AsLiMgS4 in I4_1/acd, No. 142 by ML-r2SCAN -> B/G ratio 1.90
Ca3Pd4Sc in P4/mmm, No. 123 by ML-r2SCAN -> B/G ratio 2.53
SrCa6La5Mg2Co3 in P42/mnm by ML-r2SCAN -> B/G ratio 1.86
Co3InNb4O16 in Pm, No. 6 by ML-r2SCAN+U -> B/G ratio 1.86
CrGe2Ir in P4/mmm, No. 123 by ML-r2SCAN -> B/G ratio 3.13
CoGa2N6Sc12 in I4/mmm, No. 139 by ML-r2SCAN -> B/G ratio 1.40
O3RaSn in Pnma, No. 62 by ML-r2SCAN -> B/G ratio 1.84
Au4LaPt4Zn3 in Pnma, No. 62 by ML-r2SCAN -> B/G ratio 3.80
Cu2Hf2Mg3 in C2/m, No. 12 by ML-r2SCAN -> B/G ratio 2.22
NbSn in Cmcm, No. 63 by ML-r2SCAN -> B/G ratio 2.16
O24Sc13Y3 in P1, No. 1 by ML-r2SCAN -> B/G ratio 2.20
CuNb4NiP2 in P2_1/m, No. 11 by ML-r2SCAN -> B/G ratio 2.03
Fe4Mn8Sc in Pmmn, No. 59 by ML-r2SCAN -> B/G ratio 1.37
Ga4MnPd3 in I4/mmm, No. 139 by ML-r2SCAN -> B/G ratio 4.32
Ca3LaPt4 in P4/mmm, No. 123 by ML-r2SCAN -> B/G ratio 2.65
AlCdScTe4 in Imma, No. 74 by ML-r2SCAN -> B/G ratio 2.66
UNiGe4SeO4 in R-3 by ML-r2SCAN -> B/G ratio 1.67
Gd2Sn9Sb4As4 in P2 by ML-r2SCAN+rVV10 -> B/G ratio 1.87
PtRh2Sc4Zn in R-3m, No. 166 by ML-r2SCAN -> B/G ratio 2.56
In6Mg2OZr2 in P4/mmm, No. 123 by ML-r2SCAN -> B/G ratio 2.38
Ga3RhTe6 in R3, No. 146 by ML-r2SCAN -> B/G ratio 2.09
Bi7Co3Cu5Ir21 in C2/c, No. 15 by ML-r2SCAN -> B/G ratio 2.69
AuS7Sm3Sn in P6_3, No. 173 by ML-r2SCAN -> B/G ratio 2.19
SnNi2VS4 in P-42m by ML-r2SCAN -> B/G ratio 2.04